Estimated by a model fitted to DFT

| Compound | Functional | Remark | Ideal work of separation (W_sep) [J m⁻²] |
|---|---|---|---|
| Pm-3m TiRe(110) on F-43m InP(100) | surrogate r2SCAN+rVV10 | this method failed a lab check: work of separation | 3.44 |
| Nb₅Si₃(101) (I4/mcm) deposited on Hf₃Si₂(110) (P4/mbm) | surrogate r2SCAN+rVV10 | - | 4.53 |